Machine-learning estimates, not calculations

We ran ML-estimated r2SCAN+rVV10 on Co₂MnSi(110) [Fm-3m]/CaPtF₆(01-12) [R-3] (remark: this method failed a lab check: work of separation) and found that its work per unit area to separate the interface into two free surfaces is 1.57 J m-2. When LaMg₂(100) [Fd-3m]/CoSi₂(111) [Fm-3m] is calculated with ML-estimated r2SCAN+rVV10, the work per unit area to separate the interface into two free surfaces is 2.77 J m-2. We ran ML-estimated r2SCAN+rVV10 on Pm(0001) [P6₃/mmc]/Sc₂O₂S(0001) [P6₃/mmc] (remark: this method failed a lab check: work of separation) and found that its work per unit area to separate the interface into two free surfaces is 1.97 J m-2. When ScB₁₂(110) [Fm-3m]/ZrMo₂(110) [Fd-3m] is calculated with ML-estimated r2SCAN+rVV10, the work per unit area to separate the interface into two free surfaces is 6.02 J m-2. We ran ML-estimated r2SCAN+rVV10 on RuIn₃(101) [P4₂/mnm]/Sr₂SnS₄(100) [Ama2] and found that its work per unit area to separate the interface into two free surfaces is 0.94 J m-2. When CuAl₂(211) [I4/mcm]/TaIr₃(111) [Pm-3m] is calculated with ML-estimated r2SCAN+rVV10, the work per unit area to separate the interface into two free surfaces is 4.28 J m-2. We ran ML-estimated r2SCAN+rVV10 on P-6m2 WC(11-20) on F-43m BeS(110) (remark: this method failed a lab check: work of separation) and found that its work per unit area to separate the interface into two free surfaces is 1.35 J m-2. We ran ML-estimated r2SCAN+rVV10 on Mo₅Ge₃(101) [I4/mcm]/MoS₂(0001) [R3m] (remark: this method failed a lab check: work of separation) and found that its work per unit area to separate the interface into two free surfaces is 0.99 J m-2. We ran ML-estimated r2SCAN+rVV10 on LaMg₂(100) [Fd-3m]/TmNiSb(100) [F-43m] (remark: this method failed a lab check: work of separation) and found that its work per unit area to separate the interface into two free surfaces is 2.19 J m-2. When Pm-3m MgPd(110) on Cmc21 Si2N2O(010) is calculated with ML-estimated r2SCAN+rVV10 (remark: this method failed a lab check: work of separation), the work per unit area to separate the interface into two free surfaces is 2.19 J m-2. When Al(100) [Fm-3m]/TmMg(100) [Pm-3m] is calculated with ML-estimated r2SCAN+rVV10, the work per unit area to separate the interface into two free surfaces is 2.48 J m-2. We ran ML-estimated r2SCAN+rVV10 on Ti₃InN(110) [Pm-3m]/Zr₃Te(101) [I-4] and found that its work per unit area to separate the interface into two free surfaces is 2.99 J m-2. We ran ML-estimated r2SCAN+rVV10 on Cr₃Si(100) [Pm-3n]/CoSn(0001) [P6/mmm] and found that its work per unit area to separate the interface into two free surfaces is 4.56 J m-2. When Nb₂₁S₈(110) [I4/m]/GeO₂(10-10) [P3₁21] is calculated with ML-estimated r2SCAN+rVV10 (remark: this method failed a lab check: work of separation), the work per unit area to separate the interface into two free surfaces is 3.78 J m-2. When Mn₂Au(001) [I4/mmm]/TmIn₃(100) [Pm-3m] is calculated with ML-estimated r2SCAN+rVV10, the work per unit area to separate the interface into two free surfaces is 2.74 J m-2. When a film of Pt(111) on Si₂N₂O(010) is calculated with ML-estimated r2SCAN+rVV10 (remark: this method failed its lab check), the reversible work per unit area to separate the interface into two free surfaces is 2.22 J m-2. We ran ML-estimated r2SCAN+rVV10 on ScGe₂(010) [Cmcm]/V(100) [Im-3m] and found that its work per unit area to separate the interface into two free surfaces is 3.92 J m-2. When Bi₂S₃(100) [Pnma]/PbF₂(111) [Fm-3m] is calculated with ML-estimated r2SCAN+rVV10, the work per unit area to separate the interface into two free surfaces is 0.35 J m-2. When Fe₃Al(110) [Fm-3m]/TaNi₃(010) [Pmmn] is calculated with ML-estimated r2SCAN+rVV10, the work per unit area to separate the interface into two free surfaces is 4.39 J m-2. When BaS₃(001) [P-42₁m]/Ag₂O(110) [Pn-3m] is calculated with ML-estimated r2SCAN+rVV10, the work per unit area to separate the interface into two free surfaces is 0.78 J m-2. When Nb₅Se₄(110) [I4/m]/TiS₂(0001) [P-3m1] is calculated with ML-estimated r2SCAN+rVV10 (remark: this method failed a lab check: work of separation), the work per unit area to separate the interface into two free surfaces is 0.77 J m-2. We ran ML-estimated r2SCAN+rVV10 on P63/mcm Nb5N6(0001) on Fm-3m Be2C(111) (remark: this method failed a lab check: work of separation) and found that its work per unit area to separate the interface into two free surfaces is 2.53 J m-2. When Fm-3m Cu(100) on P63/mmc Ti2InN(0001) is calculated with ML-estimated r2SCAN+rVV10, the work per unit area to separate the interface into two free surfaces is 4.15 J m-2. We ran ML-estimated r2SCAN+rVV10 on P63/mmc Cd(0001) on I-42m Zr3GeO8(101) (remark: this method failed a lab check: work of separation) and found that its work per unit area to separate the interface into two free surfaces is 0.89 J m-2. When TiGe₂(111) [Fddd]/RbO(011) [Immm] is calculated with ML-estimated r2SCAN+rVV10 (remark: this method failed a lab check: work of separation), the work per unit area to separate the interface into two free surfaces is 0.47 J m-2. When Ta₂GaC(0001) [P6₃/mmc]/NbIr(100) [P4/mmm] is calculated with ML-estimated r2SCAN+rVV10, the work per unit area to separate the interface into two free surfaces is 5.82 J m-2. We ran ML-estimated r2SCAN+rVV10 on I4/mcm V5Si3(100) on Pm-3m LiTl(100) and found that its work per unit area to separate the interface into two free surfaces is 2.63 J m-2. When P21/c MoO2(10-1) on R-3 ZnGeO3(0001) is calculated with ML-estimated r2SCAN+rVV10 (remark: this method failed a lab check: work of separation), the work per unit area to separate the interface into two free surfaces is 0.61 J m-2. We ran ML-estimated r2SCAN+rVV10 on GeTe(100) [Fm-3m]/AlInP₂(112) [P-4m2] [zincblende (110)] and found that its work per unit area to separate the interface into two free surfaces is 0.81 J m-2. When a film of Sb(0001) on LaAlO₃(11−20) is calculated with ML-estimated r2SCAN+rVV10 (remark: this method failed a lab check: a work of adhesion's change between two substrates), the reversible work per unit area to separate the interface into two free surfaces is 0.38 J m-2. When CrB(010) [Cmcm]/HfTe₂(0001) [P-3m1] is calculated with ML-estimated r2SCAN+rVV10, the work per unit area to separate the interface into two free surfaces is 1.47 J m-2. When P63/mmc Be(0001) on P-3m1 CaCd2As2(10-11) is calculated with ML-estimated r2SCAN+rVV10 (remark: this method failed a lab check: work of separation), the work per unit area to separate the interface into two free surfaces is 0.9 J m-2.